Predictions of a model fitted to DFT (not simulated directly)

Calculations on Ca2InTaO6 (P21/c) with ML-r²SCAN yield an electron effective mass m* of 0.97 m_0.
With ML-r2SCAN with HSE06 band edges, we obtain for a Gd substitutional on Y in tetragonal Y$_3$Te$_2$SeN (I4$_1$/a, No. 88) (growth conditions giving the lowest defect formation energy) (remark: further charges may be stable) a formation energy with the Fermi level at midgap of -0.04 eV.
Calculations on a MoPt$_2$Si$_3$/Si(110) Schottky junction, with segregated Sb with ML-r²SCAN yield an interface energy of 0.86 J/m².
Calculations on non-crystalline Si$_{0.64}$Y$_{0.22}$Ta$_{0.14}$O$_{1.96}$ with ML-r²SCAN (remark: a learned potential made the glass) yield an energy of formation of -3.10 eV/atom.
With ML-r2SCAN with HSE06 band edges, we obtain for a TaGe$_2$/β-Ga$_2$O$_3$(100) Schottky junction (remark: this method failed a lab check) an n-type SBH of 0.68 eV.
With ML-RPBE, we obtain for the (01-1) surface of MgInAlO4 (P-1) a DFT-RPBE adsorption energy E$_{ads}$ of C of 4.43 eV.
With ML-r2SCAN+rVV10 with HSE06 band edges, we obtain for a pyrochlore Bi$_2$Ir$_2$O$_7$(111)/hexagonal WS$_2$(0001) stack (remark: this method failed a lab check) an n-type SBH of 0.38 eV.
Calculations on rhombohedral TiMo$_2$Zn$_2$C$_4$ (R-3m, No. 166) with ML-r²SCAN yield a formation energy per atom of -0.18 eV/atom.
Calculations on interstitial H in rhombohedral K$_2$As (R-3m, No. 166) with ML-HSE06 (remark: further charges may be stable) yield an ε(+1/0) − E$_v$ of 0.53 eV.
With ML-r²SCAN, we obtain for the (130) surface of ZnAl3HfN5 (Pmn21) a specific surface energy of 2.02 J/m².
Calculations on a Hg$_{0.6875}$Zn$_{0.3125}$Se/Al$_{0.125}$Ga$_{0.875}$Sb heterostructure, pseudomorphic on InP(001) with ML-HSE06 + SOC (remark: this method failed a lab check) yield a valence band offset ΔE$_v$ (positive if lower in the second layer) of -0.98 eV.
With ML-r²SCAN, we obtain for amorphous Ge58Y28Ta14 oxynitride with 29% N (remark: a learned potential made the glass) an energy of formation of -2.16 eV/atom.
Calculations on Te$_\text{i}$ diffusion in rhombohedral Pa$_3$N$_4$Te (R-3m, No. 166) (ion charge: 2, path: the easiest) with ML-HSE06 on a learned potential's paths yield an E$_{mig}$ of 0.56 eV.
Calculations on the CuZn(110)/ML ZrSe$_2$ contact with ML-r2SCAN+rVV10 with HSE06 band edges (remark: this method failed a lab check) yield an n-type SBH of 0.24 eV.
Calculations on rhombohedral Ti$_2$Sn$_3$Sb$_2$ (R3m, No. 160) with ML-r²SCAN yield an estimated bandgap of 0.00 eV.
With ML-r²SCAN, we obtain for orthorhombic Ag$_4$AuZn (Amm2, No. 38) an intrinsic resistivity at 300 K of 4.7 micro-ohm cm.
Calculations on a native O interstitial in orthorhombic Pb$_2$HfO$_4$ (Pbam, No. 55) with ML-r2SCAN with HSE06 band edges (remark: further charges may be stable) yield an ε(0/−1) − E$_v$ of 1.11 eV.
With ML-r2SCAN+rVV10, we obtain for non-crystalline Al$_{0.71}$Sr$_{0.16}$Zn$_{0.13}$O$_{1.35}$ (remark: a learned potential made the glass) an elastic modulus of 109 GPa.
Calculations on triclinic AgAlTe$_2$ (P-1, No. 2) (300 K) with ML-r2SCAN+rVV10 yield a lattice thermal conductivity κ$_l$ in the absence of isotopic disorder of 0.81 W/m-K.
With ML-r²SCAN, we obtain for non-crystalline Mg$_{0.57}$H$_{0.28}$Cu$_{0.15}$ (mass density 2.280 g cm⁻³) (remark: a learned potential made the glass) a zero-frequency dielectric constant of 13.8.
With ML-HSE06, we obtain for W2ReRh3 (Pmma) an estimated bandgap of 0.00 eV.
Calculations on monoclinic Na$_2$MgSiO$_4$ (Pc, No. 7) with ML-r²SCAN yield a r2SCAN-BTE orientationally averaged lattice thermal conductivity at 300 K in the isotopically pure limit of 6.6 W/m-K.
With ML-HSE06, we obtain for interstitial H in hexagonal ordered W$_{0.5}$Mo$_{0.5}$S$_2$ (P-6m2, No. 187) (remark: further charges may be stable) an ε(+1/0) − E$_v$ of 0.96 eV.
With ML-HSE06 + SOC, we obtain for an AlAs$_{0.625}$P$_{0.375}$/In$_{0.4375}$Al$_{0.5625}$As heterostructure, pseudomorphic on InP$_{0.75}$Sb$_{0.25}$(110) (remark: this method failed a lab check) a valence band offset ΔE$_v$ (positive if lower in the second layer) of -0.15 eV.
With ML-r2SCAN+rVV10, we obtain for Rb3BiBr6 (P21/c) an electron effective mass m* of 1.68 m_0.
With ML-r2SCAN+rVV10, we obtain for HfSn2F8 (C2/m) an electron effective mass m* of 1.20 m_0.
Calculations on hexagonal YbRhMg (P-62m, No. 189) with ML-r²SCAN yield an estimated bandgap of 0.00 eV.
With ML-r2SCAN+rVV10, we obtain for the (100) surface of SrHgTe2 (P21/c) a specific surface energy of 0.36 J/m².
Calculations on the amorphous SiO$_2$/HfO$_2$ interface modified by an oxide layer of 50 at.% Al and 50 at.% Ra on a cation basis with ML-r²SCAN (remark: a learned potential made the glass; this method failed a lab check; the HfO2 is largely crystalline) yield a ΔV$_{th}$ of -0.607 V.
With ML-r²SCAN, we obtain for non-crystalline S$_{0.34}$Se$_{0.34}$Sb$_{0.32}$ (remark: a learned potential made the glass) a zero-frequency dielectric constant of 21.3.
Calculations on LaSc2Ga23Fe27 (I4/mmm) with ML-r²SCAN yield a formation energy per atom of -0.16 eV/atom.
Calculations on rhombohedral YOF(0001) covered by CaFe2O4-type SrIn$_2$O$_4$(100) with ML-r2SCAN+rVV10 (remark: this method failed a lab check) yield a work of separation (WoS) of 0.90 J/m².